Estimated by a model fitted to DFT

When a film of Fm-3m Rb2PtCl6(111) on P63mc InN(0001)A is calculated with estimated r2SCAN+rVV10, the work of separation is 0.84 J/m².
We ran estimated r2SCAN+rVV10 on Fm-3m HfN(100) on R-3m PdCoO2(01-15) and found that its work of separation is 3.16 J/m².
We ran estimated r2SCAN+rVV10 on P63mc CdSe(0001)A on I4/mcm BaTe2(100) and found that its work of separation is 0.6 J/m².
We ran estimated r2SCAN+rVV10 on P63/mmc Ho(10-11) on P6/mmm LaCu2(10-11) and found that its work of separation is 2.34 J/m².